Neural-network predictions.

According to ML-r²SCAN, Rb2AgBi in Aea2 has a mean lattice thermal conductivity with one isotope of each element at 300 K by the Boltzmann equation in r2SCAN of 0.53 W/(m K).
At the ML-r²SCAN+rVV10 with HSE06 band edges level, AgMg(110) in contact with rutile-type TiO2(110) shows an electron barrier of 0.40 eV.
According to ML-r²SCAN on a learned potential's paths, Y migration by the vacancy mechanism in Y4Nb5 in Pbam (path: the easiest) has a migration barrier of 0.59 eV.
At the ML-r²SCAN with HSE06's shift level, amorphous Ba66Y34 oxide (remark: a learned potential made the glass; this method failed a lab check) shows a predicted Tauc gap of 3.98 eV.
According to ML-r²SCAN, Na12Ta3NbO16 in P21/c has a hole mass of 15.2 m_e.
According to ML-r²SCAN, MgAl2C2 in I-4m2 has a mean linear thermal expansion at 300 K of 7.1 ppm/K.
At the ML-r²SCAN level, Ca2FeSb2 in Cmc21 (remark: without LO-TO splitting) shows a highest zone-center phonon frequency of 229 cm⁻¹.
According to ML-r²SCAN+U, Mg2O2(TeO3) in P21/c (at 300 K) has an isotopically pure lattice thermal conductivity of 7.0 W/(m K).
At the ML-PBEsol level, the (10-14) facet of LiGaO2 in R-3m shows a surface energy of 0.87 J/m².
At the ML-PBEsol level, SrNb2ZnW2O12 in R3m shows a predicted band gap of 0.00 eV.
At the ML-r²SCAN+rVV10 level, Re2GeO7 in P-1 shows a predicted band gap of 0.00 eV.
According to ML-r²SCAN+rVV10, the (102) surface of MgIn2GeN4 in I-4 has a surface energy of 2.02 J/m².